Output of a DFT surrogate for known or invented materials (not first-principles results).

- GaAs1−xPx (x = 0.3125)/ZnxMg1−xSe (x = 0.75) interface (substrate: Ge0.9Sn0.1(001)): ML-HSE06 with spin–orbit coupling (remark: this method failed a lab check) electron barrier from the first layer into the second 0.10 eV
- NiAs2 on β-Ga2O3(001): ML-r2SCAN meta-GGA interface energy 1.69 J/m²